Neural-network predictions

Compound & Method & Remark & Unrelaxed work of separation [J/m²] \\
\hline
crystalline TaZrC2–a-HfO2 interface, with 2 interfacial O atoms per nm² & ML-r²SCAN & a learned potential made the glass & 3.60 \\
BeHf–a-Al2O3 interface, with 4.5 interfacial O atoms per nm² & ML-r²SCAN & a learned potential made the glass & 2.95 \\